These calculated values have been blurred a little, so none is exact

Calculations on an extra H atom between lattice sites adjacent to the C_O substitutional defect in monoclinic HfO2 (space group P21/c) with approximate HSE06 (remark: C_O–H_i(+5) may not be converged) yield a binding energy of the complex formed via C_O(+4) + H_i(+1) → C_O–H_i(+5) of -0.24 eV.

Calculations on a nearest-neighbor pair of substitutional B on the Ga sublattice and a B_Ga substitution in hexagonal GaN with approximate HSE06 yield a binding energy (positive if they attract) (between neutral defects) of -0.01 eV.

With approximate HSE06, we obtain for a complex of the V_C defect and the V_C defect at nearest-neighbour separation in diamond a binding energy (positive if they attract) (v_C(0) + v_C(0) → v_C–v_C(0)) of 3.98 eV.

With approximate HSE06, we obtain for As at a site normally held by Si immediately neighbouring Cl at an interstitial site in silicon a binding energy associated with As_Si(+1) + Cl_i(+1) → As_Si–Cl_i(+2) of -0.61 eV.

Calculations on the Ca_Al-Zr_Al pair in sapphire (Al2O3) with approximate HSE06 yield a +1/0 thermodynamic level (from VBM) of 0.53 eV.

Calculations on interstitially diffusing Br in the -1 charge state in CdTe (zinc-blende) with approximate r2SCAN yield a migration barrier (in all three dimensions) of 0.92 eV.

With approximate HSE06, we obtain for interstitially diffusing Cr carrying total charge +1 in ZnTe (zinc-blende, unpaired electrons: 5) an activation energy for migration (in all three dimensions) of 0.3 eV.

Calculations on B on Si's site next to P on Si's site in sinoite (Si2N2O) with approximate HSE06 yield a neutral complex dissociation energy of 4.91 eV.

With approximate HSE06, we obtain for a complex of the Ag-on-Zn substitution and substitutional In on the Zn site at nearest-neighbour separation in wurtzite ZnO a transition level above valence band (+1/0) of 0.62 eV.

With approximate r2SCAN, we obtain for zirconium migration by the vacancy mechanism in Ni (space group Fm-3m) (fcc, on Ni's site, paired with a vacancy of Ni) a diffusion barrier (in all three dimensions) of 1.29 eV.

With approximate HSE06, we obtain for interstitial F in the -1 charge state in BN (hexagonal) an activation energy for migration (within the (0 0 1) plane) of 0.53 eV.

With approximate HSE06, we obtain for Sn substituting for In next to a vacant O site in InGaZnO4 (space group P2/m) (an ordered alloy) a binding energy (positive if they attract) (Sn_In(+1) + v_O(+2) → Sn_In–v_O(+3)) of -0.92 eV.